## Hf3MoN6 in R3
ML-GW (G₀W₀@HSE06) results
estimated band gap: 2.26 eV

## calcium magnesium gallium phosphide (CaMg2Ga2P4) in R-3m
ML-r2SCAN+rVV10, without spin-orbit coupling, over all directions results
mean electron mass: 0.30 m_e